Values estimated by a neural network for possibly hypothetical materials (not first-principles results).

crystalline Ta3Al on amorphous HfSiO4; ML-r²SCAN (remark: a learned potential made the glass); unrelaxed work of separation 2.3 J/m²